Surrogate-model predictions

I41/amd Mo2N(001) on Cmc21 SrBi2Ta2O9(100) was studied in estimated r²SCAN+rVV10 (remark: this method failed a lab check: work of separation), where its ideal work of separation equals 2.1 J/m².
Within estimated r²SCAN+rVV10, hexagonal LaGa₂ (0001) on CdSb-type ZnAs (100) (remark: this method failed a lab check: work of separation) is found to have an ideal work of separation of 2.3 J/m².
Within estimated r²SCAN+rVV10, hexagonal Zr₃Al₃C₅ (0001) on tetragonal Ba₂ZnN₂ (110) (remark: this method failed a lab check: work of separation) is found to have an ideal work of separation of 1.5 J/m².
Within estimated r²SCAN+rVV10, WC-type MoP (0001) on orthorhombic LaAsTe (001) (remark: this method failed a lab check: work of separation) is found to have an ideal work of separation of 2.5 J/m².